We used a machine-learned model to estimate what the named method would give for every value below; these are not calculations or measurements. Some random noise has been added.

The ML-estimated HSE06 data give the defect-pair binding energy (all species neutral, positive for attraction) for a substitutional S atom with a single Zn interstitial as its nearest neighbour in Ge (Fd-3m) as 2.32 eV.
Our ML-estimated r2SCAN+rVV10 estimate of the relaxed work of separation (cost per unit area of detaching the film, with the impurity on the more favourable face) for the Pt(111)/tetragonal zirconia-type HfO2(101) junction incorporating H at a dose of 1.1e15 cm^-2 (remark: this method failed a lab check: a work of adhesion's change between two substrates) is 0.4 J/m2.
With ML-estimated r2SCAN, the segregation energy for the C interstitial placed at the ZrMo2-on-Si(110) interface (remark: an idealized interface) is -2.7 eV.
Here the binding energy (cost of moving the two defects far apart, all species neutral) for the Ta_i defect adjacent to Y occupying one Sn site in SnO (P4/nmm) is given by ML-estimated HSE06 as 0.1 eV.
Next is Rh on Si(111) with a single Ni interstitial at the interface (remark: an idealized interface), where ML-estimated r2SCAN puts the interface segregation energy (lowest-energy interface site minus semiconductor bulk site) at -2.24 eV.
The ML-estimated HSE06 number for the neutral-state binding energy of a defect pair in ZnTe with Si at a site normally held by Te next to Pt on the Zn sublattice is 1.9 eV.
The segregation energy obtained with ML-estimated r2SCAN for one Ni atom in an interstitial position in the interfacial region of V3B2/Si(111) (remark: an idealized interface) is about -1.67 eV.
Estimated segregation energy (best interface site versus semiconductor bulk, negative values favour pile-up) for the H_i defect at the Si(110) face beneath a layer of Gd3Si5 (remark: an idealized interface) (ML-estimated r2SCAN): -1.6 eV.
The ML-estimated HSE06 data give the interstitial-to-cluster binding energy for an extra vanadium atom between lattice sites bound to a cluster of one As substituted next to a vacancy in Si (Fd-3m) (remark: all defects neutral) as 2.8 eV.
